Estimates for ideal, clean interfaces

* monoclinic MgV2O6(001) grown on cubic BAs(110): ML-estimated r2SCAN+rVV10 interfacial work of separation 1.39 J/m²
* orthorhombic TiGe2(001) grown on hexagonal AlB2(0001): ML-estimated r2SCAN+rVV10 interfacial work of separation 2.94 J/m²
* trigonal SiTe2(0001) grown on tetragonal Nb4O5(100): ML-estimated r2SCAN+rVV10 interfacial work of separation 2.39 J/m²
* TaN(10-10) [P-62m] grown on wolframite InNbO4(010): ML-estimated r2SCAN+rVV10 (remark: this method failed a lab check: work of separation) interfacial work of separation 2.95 J/m²
* Pm-3m BaMoO3(100) on Pm-3n Nb3Pt(100): ML-estimated r2SCAN+rVV10 interfacial work of separation 3.3 J/m²
* cubic ScPd3(110) grown on L10 NbIr(101): ML-estimated r2SCAN+rVV10 interfacial work of separation 3.67 J/m²
* β-Ba2TiO4(001) grown on rhombohedral NaLuS2(10-14): ML-estimated r2SCAN+rVV10 interfacial work of separation 1.08 J/m²
* orthorhombic Nb5B6(010) grown on cubic GaN(100): ML-estimated r2SCAN+rVV10 (remark: this method failed a lab check: work of separation) interfacial work of separation 5.44 J/m²
* tetragonal VNi3(101) grown on tetragonal YB4(100): ML-estimated r2SCAN+rVV10 interfacial work of separation 3.65 J/m²
* Pnma MoGe2(101) on C2/m Ta2Te3(20-1): ML-estimated r2SCAN+rVV10 interfacial work of separation 1.09 J/m²
* trigonal Ti6O(0001) grown on rhombohedral B(10-11): ML-estimated r2SCAN+rVV10 (remark: this method failed a lab check: work of separation) interfacial work of separation 5.64 J/m²
* L12 ThRh3(110) grown on rhombohedral B(11-20): ML-estimated r2SCAN+rVV10 (remark: this method failed a lab check: work of separation) interfacial work of separation 4 J/m²
* Fm-3m ErSb(100) on Fm-3m Ir(110): ML-estimated r2SCAN+rVV10 interfacial work of separation 3.24 J/m²
* orthorhombic Ag2GeO3(011) grown on orthorhombic In4Te3(010): ML-estimated r2SCAN+rVV10 interfacial work of separation 1.07 J/m²
* L12 ScRh3(110) grown on tetragonal Ta2Se(001): ML-estimated r2SCAN+rVV10 interfacial work of separation 1.73 J/m²
* CaF2(110)–Sb(0001) interface: ML-estimated r2SCAN+rVV10 (remark: this method failed a lab check: a work of adhesion's change between two substrates) interfacial work of separation 0.26 J/m²
* β-Ag2MoO4(111) grown on trigonal ZrSe2(0001): ML-estimated r2SCAN+rVV10 interfacial work of separation 0.52 J/m²
* P4/mbm V3B2(201) on Fm-3m PtSn2(110): ML-estimated r2SCAN+rVV10 interfacial work of separation 2.65 J/m²
* R-3c Cr2O3(0001) on F-43m CdS(111)A: ML-estimated r2SCAN+rVV10 interfacial work of separation 1.01 J/m²
* orthorhombic Na2PtO2(011) grown on monoclinic BaBiO3(001): ML-estimated r2SCAN+rVV10 interfacial work of separation 1.1 J/m²
* hcp Os(0001) grown on WC-type MoP(10-10): ML-estimated r2SCAN+rVV10 interfacial work of separation 3.96 J/m²
* kagome CoSn(20-21) grown on cubic HfW2(111): ML-estimated r2SCAN+rVV10 interfacial work of separation 4.39 J/m²
* tetragonal Mo2B(211) grown on trigonal Ge2Sb2Te5(0001): ML-estimated r2SCAN+rVV10 (remark: this method failed a lab check: work of separation) interfacial work of separation 2.03 J/m²
* tetragonal GeO2(100) grown on cubic CsAu(110): ML-estimated r2SCAN+rVV10 interfacial work of separation 0.59 J/m²